Estimates for ideal, clean interfaces

We ran estimated r2SCAN+rVV10 on hexagonal Hf5Ge3(10-10) on top of monoclinic La2Si2O7(011) (remark: this method failed a lab check: work of separation) and found that its interfacial work of separation is 1.59 J/m^2.

When body-centered cubic V(100) on top of cubic ScPd3(111) is calculated with estimated r2SCAN+rVV10, the interfacial work of separation is 3.6 J/m^2.

We ran estimated r2SCAN+rVV10 on Cu(001)/rock salt-structured HfN(001) (remark: this method has passed no lab check, and failed one on pairs that react) and found that its interfacial work of separation is 2.74 J/m^2.

When cubic LaPd3(111) on top of B2 SmRh(111) is calculated with estimated r2SCAN+rVV10, the interfacial work of separation is 2.66 J/m^2.